Estimates, from a fitted model

IIRC the ML-estimated atomic volume Ω of H11Nd8Y4 is around 19.8 Å³.

IIRC the ML-estimated bulk modulus of Ba2GaReO6 (Fm-3m) is around 141 GPa.

IIRC the ML-estimated highest phonon frequency ω_max of KSb0.99Fe0.01F6 is around 650 cm⁻¹.

IIRC the ML-estimated bandgap of CuAl0.27Ga0.73Te2 is around 1.5 electron-volts.

IIRC the ML-estimated bulk modulus of SnMgHg4Te7 is around 54 GPa.

IIRC the ML-estimated enthalpy of formation ΔH_f of Ga6CdO10 is around -2.1 eV/atom.

IIRC the ML-estimated bandgap of In2Na2SiSe6 is around 2.5 electron-volts.

IIRC the ML-estimated lattice constant a of YbSc2B2W5 (P4/mbm) is around 1.190 nm.

IIRC the ML-estimated bandgap of Tl0.45Ag0.5In0.99Ga0.01Te2 is around 0.8 electron-volts.

IIRC the ML-estimated bandgap of RbY2CuS4 is around 2.0 electron-volts.

IIRC the ML-estimated Debye temperature θ_D of Ru4NiB12 is around 670 kelvin.

IIRC the ML-estimated optical dielectric constant of ReZn2K4F12 is around 2.0.